Estimates only: a machine-learned model predicted what each named method would give, and no value below is a calculation or measurement. Some random noise has been added.

If ML-predicted r2SCAN is used for the W interstitial where Ga meets Si(001) (remark: an idealized interface), the resulting segregation energy (minimum dopant energy over interface sites minus its energy within the semiconductor) is -2.0 eV.
Our ML-predicted r2SCAN estimate of the dopant segregation energy for a single Ge atom replacing Si sitting between the Mo3Ge (A15) film and the Si(111) surface (remark: an idealized interface) is 0.0 eV.
The segregation energy (negative when the best interface site is more stable than a site inside the semiconductor) for substitutional S on the Ge site at the interface of Ir2Si on Ge(111) (remark: an idealized interface), according to ML-predicted r2SCAN, is -1.6 eV.
The value we adopt for the ML-predicted r2SCAN segregation energy (dopant energy at the best interface site minus that inside the semiconductor) of a substitutional P atom at the buried interface of amorphous Y2O3-covered SiGe(001) (remark: an idealized interface; a learned potential made the glass) is about -0.8 eV.
With exchange and correlation described by ML-predicted r2SCAN, the minimum segregation energy (interface minus semiconductor interior, at the most favourable site) for the Hf_i defect at the interface that Si(111) forms with Pt2Si (remark: an idealized interface) is about -2.68 eV.
At the ML-predicted r2SCAN level, the dopant segregation energy for a substitutional Sb atom at the boundary between Si(001) and a film of ZrGe2 (remark: an idealized interface) is about -1.1 eV.
As for F at an interstitial site placed at the amorphous TiO2-on-Si(001) interface (remark: an idealized interface; a learned potential made the glass), the segregation energy (energy change on moving the dopant from inside the semiconductor to its most stable interface site) with ML-predicted r2SCAN comes out at -2.06 eV.
The ML-predicted r2SCAN result for the dopant segregation energy (best interface site relative to the semiconductor interior, negative if the interface is preferred) of the GdSi2 (ThSi2 type)/Si(110) heterointerface hosting Be substituting for Si (remark: an idealized interface) is -2.3 eV.
Going by ML-predicted r2SCAN, the segregation energy (final minus initial energy as the dopant leaves the semiconductor interior for the best interface site) for the TiNi2Ga/SiGe(001) heterointerface hosting a single B interstitial (remark: an idealized interface) should be -3.4 eV.
For the solute segregation energy (energy with the dopant at its preferred interface site less that with it in the semiconductor) for interstitial C at the interface that Ge(111) forms with Os (remark: an idealized interface), the ML-predicted r2SCAN value is -2.74 eV.
Property: minimum segregation energy (interface minus semiconductor interior, at the most favourable site); system: Ge occupying one Si site at an interface site in the NbN/Si(001) stack (remark: an idealized interface); ML-predicted r2SCAN value: 0.0 eV.
For the C interstitial at the Ge(001) face beneath a layer of Au2Ga (remark: an idealized interface), ML-predicted r2SCAN gives the interface segregation energy (referenced to the dopant inside the semiconductor, negative if the best interface site attracts it) as -2.1 eV.
The ML-predicted r2SCAN functional places the dopant segregation energy (best interface site relative to the semiconductor interior, negative if the interface is preferred) for an interface between Y2Au and Si(001) containing one C atom in an interstitial position (remark: an idealized interface) at about -2.9 eV.
Within ML-predicted r2SCAN, the dopant segregation energy (best interface site relative to the semiconductor interior, negative if the interface is preferred) for the Sb_Si substitutional defect at the interface of Zn on Si(001) (remark: an idealized interface) comes to -1.50 eV.
The segregation energy (energy change on moving the dopant from inside the semiconductor to its most stable interface site) obtained with ML-predicted r2SCAN for a single Na interstitial at the V4As3/Si(111) interface (remark: an idealized interface) is -1.14 eV.
Using ML-predicted r2SCAN, we find that the dopant segregation energy (positive if the dopant prefers the semiconductor interior to every interface site) for a single Au interstitial at the plane of contact between TaNi2Ga and Si(110) (remark: an idealized interface) is -3.2 eV.
For Bi on Ge(001) with P substituting for Ge at the interface (remark: an idealized interface), the solute segregation energy (energy with the dopant at its preferred interface site less that with it in the semiconductor) expected from ML-predicted r2SCAN is about -0.88 eV.
The interfacial segregation energy for interstitial Hf at the interface of Mo3Ga on Si(001) (remark: an idealized interface), according to ML-predicted r2SCAN, is -2.4 eV.
